- monoclinic GeRuO₃ in P2₁/c: ML-r2SCAN meta-GGA modulus of rigidity 76 GPa
- rhombohedral RbNaIn₄WO₉ in R-3m: ML-r2SCAN meta-GGA modulus of rigidity 43.3 GPa
- tetragonal CuPdO₂ in I4₁/amd: ML-r2SCAN+U+rVV10 modulus of rigidity 40.7 GPa
- Tb12Sc3InO24 in P1: ML-HSE06 hybrid DFT modulus of rigidity 67 GPa
- orthorhombic SbH₄SrCl₃ in Pmc2₁: ML-r2SCAN meta-GGA modulus of rigidity 9.5 GPa
- trigonal Mn₁₃Ge₂ in P-3m1: ML-r2SCAN meta-GGA modulus of rigidity 45.0 GPa
- Ga19CrO30 in P1: ML-r2SCAN+U modulus of rigidity 92 GPa
- orthorhombic FrCd₂AsP₂ in Pmc2₁: ML-r2SCAN meta-GGA modulus of rigidity 17.6 GPa
- rhombohedral Rb₄IrO₆ in R-3c: ML-r2SCAN meta-GGA modulus of rigidity 15.3 GPa
- Zn2Ga2SnO7 in Cmc21: ML-r2SCAN meta-GGA modulus of rigidity 58 GPa
- tobermorite (Ca₅Si₆O₁₇·5H₂O) in Cm: ML-r2SCAN+rVV10 modulus of rigidity 35.4 GPa
- tetragonal La₃AuBi₂ in P4/nbm: ML-r2SCAN meta-GGA modulus of rigidity 24.2 GPa
- MgAl10O16 in Cm: ML-r2SCAN meta-GGA modulus of rigidity 113 GPa
- Ca2Ni2Al in Fdd2: ML-r2SCAN meta-GGA modulus of rigidity 27.5 GPa
- cubic Cs₃AgO in Pm-3m: ML-r2SCAN meta-GGA modulus of rigidity 7.1 GPa
- Ti6P2O in C2/m: ML-r2SCAN meta-GGA modulus of rigidity 100 GPa
- monoclinic Y₄SnAsTe₂ in P2/m: ML-r2SCAN meta-GGA modulus of rigidity 41.3 GPa
- rhombohedral Sr₁₂Sc₃Al₂P₆N₂ in R-3m: ML-r2SCAN+rVV10 modulus of rigidity 24.8 GPa
- orthorhombic TiWN₂ in Pnma: ML-r2SCAN meta-GGA modulus of rigidity 199 GPa
- orthorhombic ZrIr in Cmcm: ML-r2SCAN+rVV10 modulus of rigidity 68 GPa
- orthorhombic MnAsS₂Br in Pnma: ML-r2SCAN+rVV10 modulus of rigidity 21.0 GPa
- orthorhombic MgSb in Pbca: ML-r2SCAN meta-GGA modulus of rigidity 19.7 GPa
- PdAlSn in F-43m: ML-GGA-PBEsol modulus of rigidity 33.8 GPa
- hexagonal Rh₂Mg₃Ga in P6₃/m: ML-r2SCAN meta-GGA modulus of rigidity 44.4 GPa
- tetragonal Ti₃TaN₄ in I4/mmm: ML-r2SCAN meta-GGA modulus of rigidity 190 GPa
- triclinic GdHf₆TaO₁₆ in P1: ML-r2SCAN meta-GGA modulus of rigidity 93 GPa
- tetragonal Sc₃Mg₄O in P4/mmm: ML-r2SCAN meta-GGA modulus of rigidity 35.6 GPa
- cubic LaIr₂GeAs in I2₁3: ML-r2SCAN meta-GGA modulus of rigidity 50 GPa
- triclinic LiGaSb₃As₃O₁₁ in P1: ML-r2SCAN+rVV10 modulus of rigidity 18.4 GPa
- triclinic Zr₃Mn₅Sn₄O₂₀ in P-1: ML-r2SCAN meta-GGA modulus of rigidity 74 GPa
- trigonal Zr₂N₂Te in P-3m1: ML-r2SCAN+rVV10 modulus of rigidity 74 GPa
- orthorhombic CuSrVO₄ in Cmcm: ML-r2SCAN+U+rVV10 modulus of rigidity 36.8 GPa